Surrogate-model predictions

Calculations on MnAl (201) [P4/mmm]/InTe (111) [Fm-3m] with estimated r²SCAN+rVV10 yield a work of separation of 1.65 J/m².
Calculations on YAg (111) [Pm-3m]/SrMg2As2 (10-11) [P-3m1] with estimated r²SCAN+rVV10 (remark: this method failed a lab check: work of separation) yield a work of separation of 1.33 J/m².
With estimated r²SCAN+rVV10, we obtain for Pm-3m TbMg(100) on Fd-3m HfW2(111) a work of separation of 3.71 J/m².
Calculations on PbTiO3 (100) [Pm-3m]/Bi2Al4O9 (010) [Pbam] with estimated r²SCAN+rVV10 yield a work of separation of 0.87 J/m².
With estimated r²SCAN+rVV10, we obtain for LiPd (10-10) [P-6m2]/TiGa3 (101) [I4/mmm] a work of separation of 3 J/m².
Calculations on P63mc AlN(11-20) on R-3 ZnSnF6(01-12) with estimated r²SCAN+rVV10 yield a work of separation of 2.38 J/m².
Calculations on YRh2 (111) [Fd-3m]/CdCN2 (01-12) [R-3m] with estimated r²SCAN+rVV10 (remark: this method failed a lab check: work of separation) yield a work of separation of 1.64 J/m².
With estimated r²SCAN+rVV10, we obtain for I4/mmm Ba4As2O(001) on Fm-3m Rb2TeCl6(100) a work of separation of 0.25 J/m².
Calculations on V3B4 (001) [Immm]/ThTe (110) [Pm-3m] with estimated r²SCAN+rVV10 yield a work of separation of 2.71 J/m².
With estimated r²SCAN+rVV10, we obtain for Pm-3m HfIr3(100) on Fm-3m Cu(111) a work of separation of 4.19 J/m².
Calculations on Gd2BiO2 (001) [I4/mmm]/ZrTe (11-20) [P-6m2] with estimated r²SCAN+rVV10 yield a work of separation of 1.79 J/m².
With estimated r²SCAN+rVV10, we obtain for VH2 (111) [Fm-3m]/KH (110) [Fm-3m] (remark: this method failed a lab check: work of separation) a work of separation of 0.39 J/m².